Surrogate-model predictions

Within estimated r2SCAN+rVV10, hexagonal BaAg$_{5}$(10-10) deposited on tetragonal ZrO$_{2}$(001) (remark: this method failed a lab check: work of separation) is found to have a work of separation W$_{sep}$ of 0.92 J m⁻².
Within estimated r2SCAN+rVV10, trigonal Ta$_{2}$C(0001) deposited on fcc Ac(111) is found to have a work of separation W$_{sep}$ of 2.93 J m⁻².
cubic BaSnO$_{3}$(110) deposited on orthorhombic LaYO$_{3}$(001) was studied in estimated r2SCAN+rVV10, where its work of separation W$_{sep}$ equals 2.86 J m⁻².
Within estimated r2SCAN+rVV10, orthorhombic SnS(100) covered by rhombohedral RbLaS2(10-11) is found to have a work of separation W$_{sep}$ of 0.32 J m⁻².